Output of a DFT surrogate for known or invented materials (not calculations):

We ran ML-r2SCAN+rVV10 on V_{Se}× in Ba2 Ca1 Se4 Sr1 in P2/m (Se-rich) and found that its defect formation energy is 5.1 eV. We ran ML-r²SCAN on V_{Zn}× in Al1 Pd2 Zn3 in Fd3̄m (Zn-rich) and found that its defect formation energy is 1.2 eV. When V_{Lu}× in Cu6 I1 Lu1 O9 Ta3 in Cmm2 (Lu-rich) is calculated with ML-r²SCAN, the defect formation energy is 7.2 eV. We ran ML-r2SCAN+rVV10 on a neutral Cd vacancy in Cs2CdGeTe4 in I-42m (Cd-rich) and found that its defect formation energy is 2.4 eV.